KNa3O6Zr2 (P21) | ML-DFT (r2SCAN) | formation enthalpy: -2.7 eV/atom
a-HfSiO4 with a largely disordered Ta overlayer, interfacial oxygen 2 nm⁻² | ML-DFT (r2SCAN) (remark: a learned potential made the glass; this method failed a lab check) | effective work function of the metal on the dielectric: 4.1 eV
Ba9Hf3O32Si6Sn4 (I-4) | ML-DFT (r2SCAN) | static dielectric constant κ: 22
AlGa3N4 (P-4m2), temperature: 300 | ML-DFT (r2SCAN) | Tr(κ_L)/3 of the isotopically pure material at room temperature (BTE, r2SCAN functional): 164 W/m·K
BiSb3Te6 (R-3m), H_i | an ML model of the study of a defect (r2SCAN+rVV10, against HSE06's band edges) (remark: further charges may be stable) | energy of formation of the defect with the Fermi energy at the gap centre, in the growth limit that favours it: 1.7 eV
AlBiMgO4 (P4/nnc) | ML-DFT (r2SCAN) (remark: without LO-TO splitting) | highest phonon wavenumber at q = 0 (without LO–TO splitting): 782 cm⁻¹
Ba6Ir5 (I4/mmm), (001) surface | ML-DFT (r2SCAN) | E_vac − E_F: 2.3 eV
F3Li (P21/c) | ML-hybrid DFT (HSE06) | predicted bandgap energy: 4.4 eV
Bi3Pt6Sb5Sr2Te10 (Cmmm) | ML-r2SCAN+rVV10 | G-modulus: 27 GPa
β-Al1.5In0.25Ga0.25O3/β-AlIn0.25Ga0.75O3 heterostructure on a (010) β-Ga2O3 substrate | an ML model of a dielectric-dependent hybrid + SOC (remark: this method failed a lab check) | valence band step from β-AlIn0.25Ga0.75O3 to β-Al1.5In0.25Ga0.25O3: -0.1 eV
N9U4Y3 (P3) | ML-DFT (r2SCAN) | orientation-averaged linear expansion coefficient α(300 K): 7 ppm/°C
ZnIn2Se4 (P-3m1), (0001) surface | ML-r2SCAN+rVV10 | IP: 4.8 eV
film of TiH2 on Si (100), with W segregated at the interface | ML-r2SCAN with HSE06 band edges (remark: this method failed a lab check) | n-type Schottky barrier height: 0.3 eV
amorphous Al58Zn42 oxide | ML-r2SCAN+rVV10 (remark: a learned potential made the glass) | energy of formation from the elements: -2.6 eV/atom
HfZrCS (P-3m1) | ML-DFT (r2SCAN) | formation enthalpy: -1.5 eV/atom
CuPd (110)/Zr-terminated Zr2SnC (0001) (211 MAX type) stack | ML-r2SCAN+rVV10 (remark: this method failed a lab check) | interfacial work of separation: 4.6 J m⁻²
RaSc2O4 (Pnma) | ML-DFT (r2SCAN) | predicted bandgap energy: 3.5 eV
a-Ga0.6Zr0.4O1.24N0.31 on Si3Ge | ML-r2SCAN with hybrid band edges (remark: a learned potential made the glass; this method failed a lab check) | electron barrier height: 0.7 eV
glassy silicon magnesium strontium oxide (Mg/(Si+Mg+Sr) = 0.31, Sr/(Si+Mg+Sr) = 0.15) | ML-r2SCAN with HSE06's shift (remark: a learned potential made the glass; this method failed a lab check) | predicted Tauc gap: 6.1 eV
AlK2NaP2 (Ibam) | an ML model of an optimally tuned hybrid with spin-orbit coupling | predicted bandgap energy: 3.0 eV
Sc2Te3 (C2/m), Mg on Sc's site, in the growth that favours it most | ML-r2SCAN with HSE06 band edges (remark: further charges may be stable) | formation energy (E_F = E_g/2): 0.1 eV
Cs3RbAg2P2 (Pm) | ML-r2SCAN+rVV10 | electron effective mass: 0.4 m0
Ti (0001)/6H SiC (10-10) | ML-r2SCAN+rVV10 with HSE06 band edges (remark: this method failed a lab check) | n-type Schottky barrier height: 1.2 eV
As4MnO7 (P1) | ML-r2SCAN+U | bulk modulus K: 17 GPa